Machine-learning estimates, not calculations

R-3m Bi(01-12) on P42/mnm MgTa2O6(100)
functional: ML-estimated r2SCAN+rVV10
remark: this method failed a lab check: work of separation
work of separation: 0.31 J/m²

InTe(100) (Fm-3m)/AlF₃(01-12) (R-3c) stack
functional: ML-estimated r2SCAN+rVV10
remark: this method failed a lab check: work of separation
work of separation: 0.19 J/m²

Li₂Te(110) (Fm-3m)/GaP(110) (F-43m) stack
functional: ML-estimated r2SCAN+rVV10
work of separation: 0.46 J/m²

P-6m2 ZrTe(11-20) on P-3m1 Mg3Sb2(0001)
functional: ML-estimated r2SCAN+rVV10
remark: this method failed a lab check: work of separation
work of separation: 0.99 J/m²

MnF₂(100) (P4₂/mnm)/AgCl(110) (Fm-3m) stack
functional: ML-estimated r2SCAN+rVV10
work of separation: 0.39 J/m²

MnSb(10-11) (P6₃/mmc)/ScPd₃(100) (Pm-3m) stack
functional: ML-estimated r2SCAN+rVV10
work of separation: 2.81 J/m²

Pd₁₃Te₃(100) (Fd-3m)/NbN(10-10) (P-6m2) stack
functional: ML-estimated r2SCAN+rVV10
work of separation: 1.91 J/m²

In₄Se₃(010) (Pnnm)/AlAs(100) (F-43m) stack
functional: ML-estimated r2SCAN+rVV10
work of separation: 0.68 J/m²

Pmmn RuB2(110) on Fm-3m Pt(100)
functional: ML-estimated r2SCAN+rVV10
work of separation: 4.65 J/m²

I4/mmm In(110) on F-43m CuCl(110)
functional: ML-estimated r2SCAN+rVV10
remark: this method failed a lab check: work of separation
work of separation: 0.55 J/m²

Pm-3m ScAl3(110) on Cmce LaOS(111)
functional: ML-estimated r2SCAN+rVV10
remark: this method failed a lab check: work of separation
work of separation: 1.61 J/m²

Pm-3m TiRe(110) on Pnnm Zr2Se(100)
functional: ML-estimated r2SCAN+rVV10
work of separation: 2.9 J/m²